A fitted model's guesses for real and hypothetical materials (not simulated directly):

Compound, Symmetry, Method, Electron DOS mass mde [mₑ]
ZnInO2Br, Cmcm, ML-r2SCAN, 0.256
Ag2MgSiO4, Cc, ML-r2SCAN, 0.42
Y3TaO7, Cmcm, ML-r2SCAN, 2.27
CsSc2F7, Cmmm, ML-r2SCAN, 3.3